Estimates, from a fitted model

# ML-estimated Poisson's ratio; ML-estimated volume per atom [Å³]; ML-estimated formation enthalpy [eV/atom]
TiPbS₄ (I4₁/a, tetragonal) = 0.30, 23, -0.8
NiRb₂ = 0.33, 45, 0.17
TiO5 = 0.25, 13.2, -1.7
PdZnCuSe₃ = 0.34, 21, -0.45
NbV₂ = 0.39, 15.3, -0.09
ZrB₃ = 0.15, 9.7, -0.79
Ir2InC = 0.34, 14.0, 0.00
In₄Nb₃Ti₂N = 0.27, 17.6, -0.52
Rh₃Gd = 0.34, 16.7, -0.51